Formula	Symmetry	Case	Functional	Energy to exchange two nearby atoms [eV]
AuPd₃CoGaTa	P1	one gallium and one gold atom with their lattice sites swapped, charge: 0	ML-r2SCAN	0.10
TaAgS₃	Cmcm	one silver and one tantalum atom with their lattice sites swapped, charge: 0	ML-r2SCAN	4.36
Al₅Zr₂Si	Pbam	one zirconium and one silicon atom with their lattice sites swapped, charge: 0	ML-r2SCAN	2.11
TlMnCr2O8	C2/m	Cr and Mn on each other's sites, charge: 0	ML-r2SCAN+U	0.28
SnSeTe	P2₁/c	one tellurium and one selenium atom with their lattice sites swapped, charge: 0	ML-r2SCAN+rVV10	0.20
SiSn₂GeSb₂P₂	P2/m	one phosphorus and one germanium atom with their lattice sites swapped, charge: 0	ML-r2SCAN	0.32
AlPd₂Er	Cm	one palladium and one aluminum atom with their lattice sites swapped, charge: 0	ML-r2SCAN	1.29
InCu₂Th	Fm3̄m	one copper and one thorium atom with their lattice sites swapped, charge: 0	ML-r2SCAN	2.53
Pd₂Cu₄Al₃	Pnma	one aluminum and one palladium atom with their lattice sites swapped, charge: 0	ML-r2SCAN	0.76
CdRhBa	Pnma	one rhodium and one cadmium atom with their lattice sites swapped, charge: 0	ML-r2SCAN+rVV10	0.99
NiCuP₂O₇	P1̄	one copper and one nickel atom with their lattice sites swapped, charge: 0	ML-r2SCAN+U	0.53
Ti₁₂Zr₄YBa₁₅O₄₈	Cm	one barium and one zirconium atom with their lattice sites swapped, charge: 0	ML-r2SCAN	3.88
GaLaBa₂Se₂O₂	Pnna	one barium and one lanthanum atom with their lattice sites swapped, charge: 0	ML-r2SCAN	0.72
Pd₃Sb₂Se₈	P3̄m1	one antimony and one selenium atom with their lattice sites swapped, charge: 0	ML-r2SCAN+rVV10	1.32
Nb2SnC	P63/mmc	C and Sn on each other's sites, charge: 0	ML-r2SCAN	5.14
Ag₂IrMg₈	C2/m	one silver and one iridium atom with their lattice sites swapped, charge: 0	ML-r2SCAN	0.04